Estimated by a model fitted to DFT

According to ML-HSE06, the Se_O substitutional defect next to Cu on the Al sublattice in α-Al2O3 (remark: shallow levels aren't counted) has a location of ε(+1/0) above the valence band edge of 1.95 eV.
According to ML-predicted HSE06, substitutional selenium on the nitrogen sublattice paired with a vacant aluminum site in wurtzite AlN (space group P63mc) (remark: shallow levels aren't counted) has a (0/-1) level measured from the valence band maximum of 2.59 eV.
At the estimated HSE06 level, a nearest-neighbor pair of a Mg_Hf substitution and an Ag atom occupying a Hf site in polar orthorhombic HfO2 (remark: shallow levels aren't counted) shows a thermodynamic charge transition level (-1/-2) from the valence band of 1.54 eV.
At the ML-HSE06 level, the In_B-Lu_B complex in hexagonal BN (remark: shallow levels aren't counted) shows a transition level above valence band (0/-1) of 4.73 eV.
At the ML-estimated HSE06 level, Nb substituting for Zr directly beside one P atom in place of a host Zr atom in monoclinic ZrO2 (remark: shallow levels aren't counted) shows a (-2/-4) level measured from the valence band maximum of 5.01 eV.
At the ML-estimated HSE06 level, a single Zr vacancy in the first coordination shell of Al occupying one Hf site in HfZrO4 (space group Pc) (an ordered alloy) (remark: shallow levels aren't counted) shows a transition level above valence band (-3/-5) of 2.22 eV.
At the ML-estimated HSE06 level, the Al_Ga-Mo_Ga complex in β-Ga2O3 (remark: shallow levels aren't counted) shows a E(+3/+2) − E_VBM of 1.32 eV.
At the ML-predicted HSE06 level, Al on Ge's site next to Li on Ge's site in alpha-quartz GeO2 (space group P3121) (remark: shallow levels aren't counted) shows an energy of the 0/-1 transition above the valence band top of 2.07 eV.
At the ML-predicted HSE06 level, interstitial Fe as a nearest neighbour of Cd at a site normally held by Si in alpha-quartz SiO2 (remark: shallow levels aren't counted) shows a E(-1/-2) − E_VBM of 6.77 eV.
According to ML-HSE06, a single Br atom replacing O directly beside substitutional Sr on the In site in bixbyite In2O3 (remark: shallow levels aren't counted) has a position of the +3/+2 level above the VBM of 0.43 eV.
According to estimated HSE06, the Ni_C-P_C pair in 4H-SiC (remark: shallow levels aren't counted) has a transition level above valence band (0/-1) of 2.32 eV.
According to surrogate HSE06, Be on Sc's site next to a vacancy of O in bixbyite Sc2O3 (remark: shallow levels aren't counted) has a +1/0 ionization level above the VBM of 4.23 eV.
According to ML-HSE06, the Ga_Si substitutional defect paired with Te at a site normally held by N at nearest-neighbour distance in β-Si3N4 (remark: shallow levels aren't counted) has an energy of the +2/+1 transition above the valence band top of 0.53 eV.
According to estimated HSE06, the Mg_Sn-Co_i complex in rutile SnO2 (remark: shallow levels aren't counted) has a thermodynamic charge transition level (+2/+1) from the valence band of 0.18 eV.
At the estimated HSE06 level, the Ga_O-Ge_La complex in hexagonal La2O3 (remark: shallow levels aren't counted) shows a ε(0/-2) above the valence band maximum of 3.58 eV.
At the ML-predicted HSE06 level, Ge on C's site next to a vacancy of C in diamond (remark: shallow levels aren't counted) shows a -1/-2 ionization level above the VBM of 3.04 eV.
According to ML-estimated HSE06, palladium replacing a silicon atom paired with strontium at a silicon site in c-Si (remark: shallow levels aren't counted) has a +2/+1 charge-state transition energy above the VBM of 0.08 eV.
At the surrogate HSE06 level, a nearest-neighbor pair of a vacant Ga site and a vacancy on the Ga site in wurtzite GaN (remark: shallow levels aren't counted) shows a +2/+1 ionization level above the VBM of 0.35 eV.